Task: estimate the ML-r²SCAN result for Sn₃Ga₂(SeO₃)₆ [P2₁/c].
Answer: bulk modulus 40.8 GPa

Q: What does ML-r²SCAN give for Zn₇CdSi₈O₂₄ [R3̄]?
A: The static dielectric constant is 9.1.